Machine-learning estimates, not calculations

We ran surrogate r2SCAN+rVV10 on a trigonal SrMg2Sb2(0001)/orthorhombic Si2N2O(100) junction and found that its work of interfacial separation is 1.7 J/m2.
When P4/mmm CoPt(101) on P21/c La2SiO5(010) is calculated with surrogate r2SCAN+rVV10 (remark: this method failed a lab check: work of separation), the work of interfacial separation is 1.14 J/m2.
When a cubic CoSi2(110)/orthorhombic V2B3(010) junction is calculated with surrogate r2SCAN+rVV10, the work of interfacial separation is 4.42 J/m2.
When a cubic TiRu(100)/trigonal La2O2S(0001) junction is calculated with surrogate r2SCAN+rVV10 (remark: this method failed a lab check: work of separation), the work of interfacial separation is 1.89 J/m2.
When I4/mmm MoSi2(101) on Pm-3m BaSnO3(100) is calculated with surrogate r2SCAN+rVV10 (remark: this method failed a lab check: work of separation), the work of interfacial separation is 2.66 J/m2.
When a cubic YZn(110)/cubic Au(110) junction is calculated with surrogate r2SCAN+rVV10, the work of interfacial separation is 3.22 J/m2.
We ran surrogate r2SCAN+rVV10 on Os(0001) on Sr-ended SrZrO3(101) (orthorhombic perovskite structure) (remark: this method failed a lab check: a work of adhesion's change between two substrates) and found that its work of separation (WoS) is 0.92 J/m2.
We ran surrogate r2SCAN+rVV10 on a monoclinic NbSb2(20-1)/rhombohedral Sr3V2O8(01-12) junction (remark: this method failed a lab check: work of separation) and found that its work of interfacial separation is 0.64 J/m2.
When an orthorhombic Pd7Se4(110)/cubic Na(110) junction is calculated with surrogate r2SCAN+rVV10, the work of interfacial separation is 1.74 J/m2.
When a cubic Au(111)/tetragonal CaMoO4(101) junction is calculated with surrogate r2SCAN+rVV10 (remark: this method failed a lab check: work of separation), the work of interfacial separation is 0.57 J/m2.
We ran surrogate r2SCAN+rVV10 on P-3m1 PtSe2(0001) on P63/mmc Zr2InN(10-10) and found that its work of interfacial separation is 1.16 J/m2.
We ran surrogate r2SCAN+rVV10 on Fm-3m BaSe(100) on R-3m NaInSe2(11-20) and found that its work of interfacial separation is 0.54 J/m2.
When a hexagonal Ti2GaN(10-11)/hexagonal Hf(10-10) junction is calculated with surrogate r2SCAN+rVV10, the work of interfacial separation is 3.59 J/m2.
We ran surrogate r2SCAN+rVV10 on a tetragonal MnIr(110)/rhombohedral RbHoS2(10-14) junction (remark: this method failed a lab check: work of separation) and found that its work of interfacial separation is 1.59 J/m2.
We ran surrogate r2SCAN+rVV10 on a W(110) [Im-3m]/tetragonal Ba4As2O(001) junction (remark: this method failed a lab check: work of separation) and found that its work of interfacial separation is 1.48 J/m2.
We ran surrogate r2SCAN+rVV10 on a monoclinic ZrMo2O8(20-1)/trigonal CaI2(0001) junction and found that its work of interfacial separation is 0.27 J/m2.
We ran surrogate r2SCAN+rVV10 on an orthorhombic Cr3C2(101)/tetragonal V3B2(100) junction and found that its work of interfacial separation is 5.35 J/m2.
When a cubic MgO(100)/cubic YNiSb(110) junction is calculated with surrogate r2SCAN+rVV10, the work of interfacial separation is 0.68 J/m2.
When a tetragonal MnPt(110)/orthorhombic PtSi(101) junction is calculated with surrogate r2SCAN+rVV10, the work of interfacial separation is 3.4 J/m2.
When a tetragonal YSi2(103)/orthorhombic ScSi(010) junction is calculated with surrogate r2SCAN+rVV10, the work of interfacial separation is 1.83 J/m2.
We ran surrogate r2SCAN+rVV10 on Rh(001) on OsO2(101) (rutile structure) (remark: this method has passed no lab check, and failed one on pairs that react) and found that its work of separation (WoS) is 3.13 J/m2.
We ran surrogate r2SCAN+rVV10 on a cubic Cu(110)/cubic TiNiSn(110) junction (remark: this method failed a lab check: work of separation) and found that its work of interfacial separation is 2.93 J/m2.
When a tetragonal V5Si3(100)/tetragonal MgF2(100) junction is calculated with surrogate r2SCAN+rVV10 (remark: this method failed a lab check: work of separation), the work of interfacial separation is 0.96 J/m2.
When an orthorhombic Nb2C(201)/trigonal PtSe2(0001) junction is calculated with surrogate r2SCAN+rVV10, the work of interfacial separation is 2.03 J/m2.
We ran surrogate r2SCAN+rVV10 on an orthorhombic Pd3Te2(110)/monoclinic Ni3Sn4(100) junction and found that its work of interfacial separation is 2.49 J/m2.
We ran surrogate r2SCAN+rVV10 on an orthorhombic Zr3AlN(001)/hexagonal Ti(0001) junction and found that its work of interfacial separation is 3.73 J/m2.
We ran surrogate r2SCAN+rVV10 on an orthorhombic SrCaSn(001)/rhombohedral YOF(0001) junction and found that its work of interfacial separation is 0.47 J/m2.
We ran surrogate r2SCAN+rVV10 on a cubic V3Si(110)/orthorhombic BaPd(010) junction and found that its work of interfacial separation is 1.75 J/m2.
We ran surrogate r2SCAN+rVV10 on Im-3m Ta(110) on I-42d CuInTe2(110) (remark: this method failed a lab check: work of separation) and found that its work of interfacial separation is 2.33 J/m2.
We ran surrogate r2SCAN+rVV10 on an orthorhombic NbB(111)/cubic RbH(110) junction (remark: this method failed a lab check: work of separation) and found that its work of interfacial separation is 1.09 J/m2.
We ran surrogate r2SCAN+rVV10 on an orthorhombic NaAlF4(010)/cubic AlSb(110) junction and found that its work of interfacial separation is 0.18 J/m2.
When a tetragonal Mo5Si3(110)/cubic Pd(111) junction is calculated with surrogate r2SCAN+rVV10, the work of interfacial separation is 4.7 J/m2.